These calculated values have been blurred a little, so none is exact

At the approximate DFT-HSE06 level, the Ge–Si complex (Ge_Zr–Si_Zr) in baddeleyite (zirconia) shows an E_bind (energy cost of separating the pair) for neutral defects of 0.3 eV. At the approximate DFT-HSE06 level, C on N's site next to S on N's site in BN (space group F-43m) shows an E_bind (energy cost of separating the pair) for C_N⁰ + S_N⁺¹ → (C_N-S_N)⁺¹ of 0.49 eV. At the approximate DFT-HSE06 level, Si on In's site next to interstitial H in CuAu-I ordered InGaAs2 (space group P-4m2) (an ordered alloy) shows an E_bind (energy cost of separating the pair) for Si_In⁺¹ + Hᵢ⁺¹ → (Si_In-Hᵢ)⁺² of -0.14 eV. At the approximate DFT-HSE06 level, Ga on As's site next to S on As's site in zinc-blende GaAs (space group F-43m) shows an E_bind (energy cost of separating the pair) for neutral defects of 2.07 eV. According to approximate DFT-HSE06, a vacancy of Al next to interstitial H in theta-Al2O3 (space group C2/m) has an E_bind (energy cost of separating the pair) for neutral defects of 5.83 eV. According to approximate DFT-HSE06, C on N's site next to Hf on Al's site in wurtzite AlN (space group P63mc) has an E_bind (energy cost of separating the pair) for neutral defects of 4.07 eV. According to approximate DFT-HSE06, the F–Mg complex (F_O–Mg_Sc) in cubic scandium oxide (space group #206) (remark: a level of F_O–Mg_Sc(-2) may be missing) has an E_bind (energy cost of separating the pair) for F_O⁻¹ + Mg_Sc⁻¹ → (F_O-Mg_Sc)⁻² of -0.07 eV. At the approximate DFT-HSE06 level, Sn on C's site next to interstitial C in C (space group Fd-3m) (remark: Sn_C–C_i(0) may not be converged) shows an E_bind (energy cost of separating the pair) for neutral defects of 1.98 eV. According to approximate DFT-HSE06, Hf on Al's site next to Sr on La's site in rhombohedral LaAlO3 (space group R-3c) has an E_bind (energy cost of separating the pair) for Hf_Al⁺¹ + Sr_La⁰ → (Hf_Al-Sr_La)⁺¹ of 0.14 eV. According to approximate DFT-HSE06, F on O's site next to P on Si's site in alpha-quartz SiO2 (space group P3221) has an E_bind (energy cost of separating the pair) for F_O⁻¹ + P_Si⁺¹ → (F_O-P_Si)⁰ of 3.14 eV. According to approximate DFT-HSE06, the Cl–N complex (Cl_O–N_O) in β-gallium oxide (space group #12) has an E_bind (energy cost of separating the pair) for Cl_O⁺¹ + N_O⁺¹ → (Cl_O-N_O)⁺² of -0.28 eV. At the approximate DFT-HSE06 level, the Fe–N complex (Fe_Ga–Nᵢ) in hexagonal gallium nitride shows an E_bind (energy cost of separating the pair) for E_F at the CBM of 0.5 eV. At the approximate DFT-HSE06 level, the Sr–W complex (Sr_Hf–W_Hf) in HZO (space group #7) (ordered alloy structure) (remark: the host may rearrange around Sr_Hf–W_Hf(+3); the host may rearrange around Sr_Hf(+1)) shows an E_bind (energy cost of separating the pair) for Sr_Hf⁺¹ + W_Hf⁺² → (Sr_Hf-W_Hf)⁺³ of -0.05 eV. At the approximate DFT-HSE06 level, the C–vacancy complex (C_S–V_S) in molybdenite (molybdenum disulfide) (space group #194) shows an E_bind (energy cost of separating the pair) for C_S⁰ + V_S⁰ → (C_S-V_S)⁰ of 1.89 eV. According to approximate DFT-HSE06, Mg substituting for Si complexed with vanadium substituting for Si in 4H-silicon carbide (space group #186) has an E_bind (energy cost of separating the pair) for Mg_Si⁻¹ + vanadium_Si⁰ → (Mg_Si-vanadium_Si)⁻¹ of 1.32 eV. At the approximate DFT-HSE06 level, the Mg–Sr complex (Mg_Hf–Sr_Hf) in hafnium oxide (space group #29) (remark: the host may rearrange around Mg_Hf–Sr_Hf(0); the host may rearrange around Mg_Hf(0)) shows an E_bind (energy cost of separating the pair) for Mg_Hf⁰ + Sr_Hf⁰ → (Mg_Hf-Sr_Hf)⁰ of 1.58 eV.